At ambient conditions the ML-estimated band gap of Rb2Se2 is 1.66 eV.
Lab notebook, p. 12: LuB₂Rh₃, ML-estimated Young's modulus = 295 gigapascals
pretty sure the ML-estimated volume per atom of Al₀.₆B₁.₄SiS₅ is 25 Å³ per atom
Meanwhile, the ML-estimated rigidity of CrIr is 176 GPa.
A: ZnW₀.₇Mo₀.₃O₄ has an ML-estimated thermal conductivity of 2.78 W/(m K).
Quick answer: As3Os has a room-temperature ML-estimated thermionic work function of 6.06 eV.
Regarding La2Tb2Gd2Si6O21, its ML-estimated thermal conductivity λ is 3.53 W/(m K).
The ML-estimated melting point associated with AsCl₃O is 296 K.
Mo5SiP2    ML-estimated Debye temperature θ_D    480 K
trigonal Mg₀.₉Mn₀.₁O₂H₂ (P3̄m1), ML-estimated elastic constant C33: 47.5 GPa (RT)
The ML-estimated volume modulus exhibited by Ba2.6Sr0.4MoNbO8.5 (R-3m) is 119 GPa.
At ambient conditions the ML-estimated band gap of Co₂RuS₀.₄O₃.₆ is 1.85 eV.